Predictions of a model fitted to DFT (not calculations).

With ML-r2SCAN+rVV10, we obtain for Bi(0001) [R-3m] with an AgInTe2(001) [I-42d] overlayer (remark: this method failed a lab check) a work of separation of 0.34 J/m2. With ML-r2SCAN+U, we obtain for hexagonal lanthanum tungsten oxide (LaW12O19) (P63/mmc) an effective mass (holes) of 5.3 m_0. With ML-r2SCAN+rVV10, we obtain for amorphous Ge26Sb20S31O23 (remark: a learned potential made the glass) a Young's modulus of 30.0 GPa. Calculations on rhombohedral lithium strontium platinum nitride (Li3Sr3Pt4N4) (R3) with ML-DFT-r2SCAN yield an enthalpy of formation of -0.67 eV per atom. With ML-DFT-r2SCAN, we obtain for orthorhombic praseodymium gold phosphide (Pr2AuP3) (Pnma) (remark: 4f levels left out) an estimated electronic band gap of 0.00 eV. With ML-r2SCAN+rVV10 with HSE06 band edges, we obtain for the VN(100)/monolayer antimonene junction (remark: this method failed a lab check) an electron barrier height of 0.44 eV. Calculations on a V2O5(001) [P21/m]/TlSbTe2(10-11) [R-3m] stack with ML-r2SCAN+rVV10 with HSE06 band edges yield an Ev(V2O5) - Ev(TlSbTe2) of -2.65 eV. With ML-r2SCAN+rVV10, we obtain for triclinic B17H16INO2 (P-1) an estimated electronic band gap of 3.47 eV. With ML-r2SCAN+rVV10, we obtain for Zr4In2SnTe10 (F222) an estimated electronic band gap of 0.00 eV. With ML-DFT-r2SCAN, we obtain for the (041) surface of MgPd2Si (Cmcm) a hydrogen adsorption energy calculated with the r²SCAN functional of -0.30 eV. With ML-DFT-r2SCAN, we obtain for the a-ZrO2–largely disordered Au3Lu interface, interfacial oxygen 2 nm⁻² (remark: a learned potential made the glass) an unrelaxed work of adhesion of 3.70 J/m2. With ML-r2SCAN with HSE06 band edges, we obtain for N_O in trigonal barium platinum oxide (Ba5Pt2O9) (P321) (defect formation energy minimized over growth conditions) (remark: further charges may be stable) a defect formation energy E^f for a mid-gap Fermi level of 3.07 eV.